* BaCaLa4Se4S4 (Fd-3m, No. 227), at a temperature of 300 K: ML-r²SCAN+rVV10 monoisotopic lattice thermal conductivity 2.6 W/mK
* MnGeO4 (I-4m2, No. 119), at a temperature of 300 K: ML-r²SCAN+U monoisotopic lattice thermal conductivity 29 W/mK
* BaZr(PO4)2 (C2/c, No. 15), at a temperature of 300 K: ML-r²SCAN monoisotopic lattice thermal conductivity 1.6 W/mK
* Rb2HgS2 (I4/mmm, No. 139), at a temperature of 300 K: ML-r²SCAN monoisotopic lattice thermal conductivity 1.4 W/mK
* ZnBiAs (P21/c, No. 14): ML-r²SCAN isotopically pure average lattice thermal conductivity at 300 K (r2SCAN, BTE) 1.8 W/mK
* RaLuSiH (P3m1), at 300 K: ML-r²SCAN monoisotopic lattice thermal conductivity 6 W/mK
* Ga2SiO5 (I41/amd, No. 141): ML-r²SCAN isotopically pure average lattice thermal conductivity at 300 K (r2SCAN, BTE) 8 W/mK
* Tc2Mo2Se3S3O2 (P21212), at 300 K: ML-r²SCAN+rVV10 monoisotopic lattice thermal conductivity 26 W/mK
* Mg4MnSe5 (I-4, No. 82), at a temperature of 300 K: ML-r²SCAN+rVV10 monoisotopic lattice thermal conductivity 16 W/mK
* NaNdZn3S5 (Pbca, No. 61), at a temperature of 300 K: ML-r²SCAN monoisotopic lattice thermal conductivity 1.3 W/mK
* Rb8Ta6O19 (R-3): ML-r²SCAN isotopically pure average lattice thermal conductivity at 300 K (r2SCAN, BTE) 0.6 W/mK
* BaSr2(O2)3 (C2/m, No. 12), at a temperature of 300 K: ML-r²SCAN monoisotopic lattice thermal conductivity 2.8 W/mK
* cadmium metaarsenate (P63/mcm, No. 193), at a temperature of 300 K: ML-r²SCAN monoisotopic lattice thermal conductivity 14 W/mK
* ZnNi3O4 (P-3m1, No. 164), at a temperature of 300 K: ML-r²SCAN+U monoisotopic lattice thermal conductivity 14 W/mK
* Hf4SeN4O (P-1, No. 2), at a temperature of 300 K: ML-r²SCAN monoisotopic lattice thermal conductivity 8 W/mK
* Pt4SeS3 (P-4m2): ML-r²SCAN+rVV10 isotopically pure average lattice thermal conductivity at 300 K (r2SCAN, BTE) 48 W/mK